crystal & space group & case & theory & remark & result \\
\hline
Ca2RhNbO6 & P21/c & N on O's site & an ML model of the study of a defect (r2SCAN, against HSE06's band edges) & further charges may be stable & ΔE$_{f}$ of the defect at midgap under optimal growth conditions for its formation 3.42 eV \\
scandium sesquiselenide (Sc$_{2}$Se$_{3}$) & #70 & H at an interstitial site (H$_\text{i}$) & an ML model of the study of a defect (r2SCAN, against HSE06's band edges) & further charges may be stable & ΔE$_{f}$ of the defect at midgap under optimal growth conditions for its formation 1.41 eV \\
C$_{9}$H$_{16}$O & #144 & N at the H position (N$_\text{H}$), under the most favorable growth conditions for the defect & ML-r2SCAN with HSE06 band edges & further charges may be stable & defect formation energy at mid-gap 1.34 eV \\
distrontium silicate (Sr$_{2}$SiO$_{4}$) & #14 & H at an interstitial site (H$_\text{i}$), under the most favorable growth conditions for the defect & ML-r2SCAN with HSE06 band edges & further charges may be stable & defect formation energy at mid-gap 1.24 eV \\
K3Fe(CN)6 & P21/c & N vacancy, in the growth that favours it most & ML-r2SCAN with HSE06 band edges & further charges may be stable & defect formation energy at mid-gap 1.63 eV \\
Sc3TiRh4BiTe3 & P2 & Zr on Sc's site, in the growth that favours it most & ML-r2SCAN with HSE06 band edges & further charges may be stable & defect formation energy at mid-gap 0.34 eV \\
Ba$_{2}$CrO$_{5}$ & #12 & Li at the Ba position (Li$_\text{Ba}$) & an ML model of the study of a defect (r2SCAN, against HSE06's band edges) & further charges may be stable & ΔE$_{f}$ of the defect at midgap under optimal growth conditions for its formation 1.55 eV \\
Be$_{12}$Al$_{2}$Po$_{3}$Te$_{12}$ & #215 & missing Be atom (v$_\text{Be}$), under the most favorable growth conditions for the defect & ML-r2SCAN+rVV10 with HSE06 band edges & further charges may be stable & defect formation energy at mid-gap 0.37 eV \\
HgZnS2 & P-4m2 & Ni on Zn's site, in the growth that favours it most & ML-r2SCAN with HSE06 band edges & further charges may be stable & defect formation energy at mid-gap 0.41 eV \\
bismuth sulphide (Bi$_{2}$S$_{3}$) & #12 & S antisite on the Bi site (S$_\text{Bi}$), under the most favorable growth conditions for the defect & ML-r2SCAN+rVV10 with HSE06 band edges & further charges may be stable & defect formation energy at mid-gap 1.10 eV \\
MgInAsS & #160 & As antisite on the S site (As$_\text{S}$), under the most favorable growth conditions for the defect & ML-r2SCAN with HSE06 band edges & further charges may be stable & defect formation energy at mid-gap 0.22 eV \\
AgHg2InS4 & Cm & Cu on In's site & an ML model of the study of a defect (r2SCAN+rVV10, against HSE06's band edges) & further charges may be stable & ΔE$_{f}$ of the defect at midgap under optimal growth conditions for its formation 0.78 eV \\